# A fitted model's guesses for known or invented materials

Formula; Symmetry; Case; Theory; Remark; Result
Sc2Cu2SiBi4Se11; Cmc2_1; -; ML-r2SCAN+rVV10; -; CBM effective mass 0.42 m₀
CaMnZnP2; P2/m; -; ML-r2SCAN and PBEsol+U; -; electronic dielectric constant 11.4
ZnS/In0.125Ga0.875As0.125Sb0.875 on InAs(110); -; -; ML-HSE06 with spin–orbit coupling; this method failed a lab check; ΔEc (In0.125Ga0.875As0.125Sb0.875 relative to ZnS) 0.47 eV
amorphous La86Sr14 oxynitride with 81% N; -; -; ML-DFT (r2SCAN); a learned potential made the glass; ε(0) 25.8
CaFe(PO4)2; P-1; -; ML-r2SCAN+U; -; mh 6.7 m₀
SnS; Cmcm; interstitial Ca (Ca_i); an ML model of the study of a defect (r2SCAN+rVV10, against HSE06's band edges); further charges may be stable; E_f(defect) at EF = (EV + EC)/2 for the most favorable chemical potentials 2.46 eV
NdYO2(O2); Cm; -; ML-DFT (r2SCAN); -; shear modulus 60 GPa
Pd3IrSi4; P2_1/m; -; ML-DFT (r2SCAN); -; shear modulus 78 GPa
amorphous silicon-arsenic-selenium (6 at.% Si, 6 at.% As and 88 at.% Se); -; -; ML-hybrid DFT (HSE06); a learned potential made the glass; predicted band gap Eg excluding band-tail states 2.29 eV
interface of Al0.6875In0.3125N with In0.0625Al0.375Ga0.5625N grown on AlN(0001); -; -; ML-HSE06 with spin–orbit coupling; this method failed a lab check; ΔEv (In0.3125Al0.6875N relative to In0.0625Al0.375Ga0.5625N) 0.21 eV
Mn2Rh3Zn(110) slab; Cmmm; -; ML-DFT (r2SCAN); -; electron work function 4.24 eV
In0.125Al0.125Ga0.75As0.125P0.875/GaAs0.8125P0.1875 on GaAs(001); -; -; ML-HSE06 with spin–orbit coupling; this method failed a lab check; ΔEc (GaAs0.8125P0.1875 relative to In0.125Al0.125Ga0.75As0.125P0.875) -0.07 eV
1L-ZrS2 supported on Ir (111); -; -; ML-r2SCAN+rVV10; -; unrelaxed work of adhesion 1.67 J/m²
K2SrHgSbAs; P1; -; ML-DFT (r2SCAN); -; shear modulus 11.0 GPa
W2C (101)–Sb (0001) interface; -; -; ML-r2SCAN+rVV10; this method failed a lab check; interfacial work of separation 1.80 J/m²
Rb2TcICl5; I4mm; -; ML-hybrid DFT (HSE06); -; predicted bandgap 2.63 eV